Surrogate-model predictions

We ran ML-r2SCAN+rVV10 on a Pm-3m Sr3SnO (100)/P21/m Pt6Si5 (001) junction and found that its work of separation is 2.06 J/m².

We ran ML-r2SCAN+rVV10 on a Fm-3m silver (100)/Fm-3m lanthanum dihydride (111) junction and found that its work of separation is 1.55 J/m².

We ran ML-r2SCAN+rVV10 on Fm-3m NdSe(100) on F-43m SiC(110) (remark: this method failed a lab check: work of separation) and found that its work of separation is 1.88 J/m².

When a Cmcm dysprosium chloride (001)/Fd-3m magnesium aluminate (100) junction is calculated with ML-r2SCAN+rVV10, the work of separation is 0.9 J/m².

We ran ML-r2SCAN+rVV10 on Pnma SrRuO3(100) on Pm-3m BaNbO3(110) and found that its work of separation is 3.96 J/m².

When an I4/m Hf5Te4 (110)/Fm-3m barium oxide (100) junction is calculated with ML-r2SCAN+rVV10 (remark: this method failed a lab check: work of separation), the work of separation is 1.03 J/m².

When a Fm-3m rhodium (111)/Fm-3m Co2MnGe (110) junction is calculated with ML-r2SCAN+rVV10, the work of separation is 4.67 J/m².

We ran ML-r2SCAN+rVV10 on a P-3m1 Co2AlSi2 (01-11)/Pnma lanthanum gallate (100) junction (remark: this method failed a lab check: work of separation) and found that its work of separation is 1.39 J/m².